ScRhS₃ (scandium rhodium sulfide) (space group No. 62)
functional: ML-DFT (r2SCAN)
r2SCAN electronic dielectric constant: 12.0

Ca₂O₆SrTe (space group No. 148)
functional: ML-hybrid DFT (HSE06)
ε_∞: 3.15

MgAlInO₄ (magnesium aluminum indium oxide) (space group No. 7)
functional: ML-r2SCAN+U and HSE06
ε_∞: 3.25

AsSe2 (space group Fdd2)
functional: ML-DFT (r2SCAN)
r2SCAN electronic dielectric constant: 7.97

Br₃CuPb₃Se₄Si (space group No. 173)
functional: ML-DFT (r2SCAN)
r2SCAN electronic dielectric constant: 6.82

CaMgSi2O6 (space group P-1)
functional: ML-DFT (r2SCAN)
ε_∞: 2.81

K₂VF₆ (potassium vanadium fluoride) (space group No. 12)
functional: ML-r2SCAN+U and HSE06
ε_∞: 2.16

Ca₄Nb₂O₉ (calcium niobium oxide) (space group No. 176)
functional: ML-hybrid DFT (HSE06)
ε_∞: 3.46

MnPtF₆ (manganese platinum fluoride) (space group No. 148)
functional: ML-r2SCAN and HSE06
ε_∞: 2.90

NaSr2Li7Ti2S10 (space group C2/c)
functional: ML-hybrid DFT (HSE06)
ε_∞: 4.34

N₁₂Si₈Sn (space group No. 227)
functional: ML-hybrid DFT (HSE06)
ε_∞: 4.95

BaMg₂FeH₈ (barium magnesium iron hydride) (space group No. 164)
functional: ML-hybrid DFT (HSE06)
ε_∞: 3.97

AsP₂RbZn₄ (space group No. 123)
functional: ML-hybrid DFT (HSE06)
ε_∞: 8.6

ZnCoAl₄O₈ (zinc cobalt aluminum oxide) (space group No. 216)
functional: ML-r2SCAN+U and HSE06
ε_∞: 3.24

BaLa₃LuO₁₃Si₃ (space group No. 4)
functional: ML-hybrid DFT (HSE06)
ε_∞: 3.37

Al₂Ga₂Li₃NaO₈ (space group No. 1)
functional: ML-DFT (r2SCAN)
ε_∞: 2.79